Estimates for ideal, clean interfaces

crystal  theory  remark  work of separation [J/m²]
ZrAl3(001) on top of NbPd3(001)  ML-estimated r²SCAN+rVV10  -  5.2
YPtSb(100) on top of tetragonal BaTiO3(100)  ML-estimated r²SCAN+rVV10  -  1.3
ScSi(010) on top of ScVO4(110)  ML-estimated r²SCAN+rVV10  this method failed a lab check: work of separation  1.4
Cu(111)/TaSi2(11−21)  ML-estimated r²SCAN+rVV10  this method has passed no lab check, and failed one on pairs that react  3.4
Dy(0001) on top of HfGe2(001)  ML-estimated r²SCAN+rVV10  -  2.8
Ir2P(110) on top of Ag2F(10-10)  ML-estimated r²SCAN+rVV10  -  1.9
MgAl2O4(100) on top of PdS2(001)  ML-estimated r²SCAN+rVV10  -  0.5
NbRh3(111) on top of MnIr(101)  ML-estimated r²SCAN+rVV10  -  5.1